Machine-learning estimates, not calculations

With ML-predicted r2SCAN+rVV10, we obtain for cubic Mo<sub>3</sub>Ga(100)/hexagonal Nb<sub>3</sub>S<sub>4</sub>(10-10) a work per unit area to separate the interface into two free surfaces of 2.5 J m⁻².
Calculations on orthorhombic Na<sub>2</sub>PtO<sub>2</sub>(010)/rhombohedral AgInO<sub>2</sub>(01-12) with ML-predicted r2SCAN+rVV10 yield a work per unit area to separate the interface into two free surfaces of 1 J m⁻².
With ML-predicted r2SCAN+rVV10, we obtain for orthorhombic ScSi(010)/δ-ZnCl<sub>2</sub>(010) (remark: this method failed a lab check: work of separation) a work per unit area to separate the interface into two free surfaces of 1.2 J m⁻².
With ML-predicted r2SCAN+rVV10, we obtain for Pm-3m VTc(110) on I41/amd ThCl4(100) (remark: this method failed a lab check: work of separation) a work per unit area to separate the interface into two free surfaces of 0.5 J m⁻².